A fitted model's guesses for materials that may not exist (not calculations)

[ML-HSE06] Ga4Sr3Te9 (P-1, no. 2), (001)-oriented surface, from the bulk band edges: ionization potential (IP) = 5.14 eV
[ML-PBEsol] Nd5NS4 (C2/m, no. 12), (11-1)-oriented surface: work function φ = 2.43 eV